1. amorphous Mg58Si42 oxynitride with 7% N: an ML model of a learned potential ρ$_{mass}$ 2.75 g/cc
2. amorphous 67.5SiO$_2$–16.6Al$_2$O$_3$–15.9Y$_2$O$_3$ (mol%): an ML model of a learned potential ρ$_{mass}$ 3.10 g/cc
3. a-Si$_{0.95}$La$_{0.05}$O$_{1.093}$N$_{0.588}$: an ML model of a learned potential ρ$_{mass}$ 2.82 g/cc
4. a-Te$_{30}$Sb$_{11}$S$_{59}$: an ML model of a learned potential ρ$_{mass}$ 3.98 g/cc
5. amorphous 54.1SrO–25.8Al$_2$O$_3$–20.1SiO$_2$ (mol%): an ML model of a learned potential ρ$_{mass}$ 3.54 g/cc
6. amorphous Sb12Si4Se84: an ML model of a learned potential ρ$_{mass}$ 4.36 g/cc
7. amorphous Ge18As41Se41: an ML model of a learned potential ρ$_{mass}$ 4.32 g/cc
8. a-Ge$_9$Sb$_{12}$Te$_{79}$: an ML model of a learned potential ρ$_{mass}$ 5.78 g/cc
9. amorphous Ga18Ge11Sb9Se62: an ML model of a learned potential ρ$_{mass}$ 4.62 g/cc
10. a-Ge$_{25}$Sb$_{12}$As$_8$Se$_{55}$: an ML model of a learned potential ρ$_{mass}$ 4.60 g/cc
11. a-Si$_{19}$Sb$_{18}$Te$_{41}$As$_{22}$: an ML model of a learned potential ρ$_{mass}$ 4.93 g/cc
12. a-GeON$_{0.667}$: an ML model of a learned potential ρ$_{mass}$ 3.89 g/cc
13. a-Sb$_9$Te$_{91}$: an ML model of a learned potential ρ$_{mass}$ 6.01 g/cc
14. a-Si$_{0.61}$Ta$_{0.31}$Al$_{0.08}$O$_{1.565}$N$_{0.367}$: an ML model of a learned potential ρ$_{mass}$ 4.07 g/cc
15. amorphous As46Ta34Sc20 oxynitride with 15% N: an ML model of a learned potential ρ$_{mass}$ 5.30 g/cc
16. a-As$_{14}$Ge$_{10}$Te$_{50}$Se$_{26}$: an ML model of a learned potential ρ$_{mass}$ 5.00 g/cc
17. a-Sb$_{16}$Si$_9$S$_{71}$Te$_4$: an ML model of a learned potential ρ$_{mass}$ 2.95 g/cc
18. amorphous 50.4Sc$_2$O$_3$–49.6SiO$_2$ (mol%): an ML model of a learned potential ρ$_{mass}$ 3.34 g/cc
19. amorphous 94.7SiO$_2$–5.3Sc$_2$O$_3$ (mol%): an ML model of a learned potential ρ$_{mass}$ 2.27 g/cc
20. a-Sb$_{39}$Ge$_{16}$Se$_{45}$: an ML model of a learned potential ρ$_{mass}$ 5.20 g/cc
21. a-Ga$_8$Al$_{21}$S$_{54}$Te$_{17}$: an ML model of a learned potential ρ$_{mass}$ 3.31 g/cc
22. amorphous Si68Sc14Ti10Ta8 oxynitride with 37% N: an ML model of a learned potential ρ$_{mass}$ 3.39 g/cc
23. a-La$_{0.44}$Si$_{0.41}$Y$_{0.09}$Ta$_{0.06}$O$_{1.054}$N$_{0.474}$: an ML model of a learned potential ρ$_{mass}$ 5.19 g/cc
24. a-Sb$_{48}$Ge$_8$Se$_{44}$: an ML model of a learned potential ρ$_{mass}$ 5.37 g/cc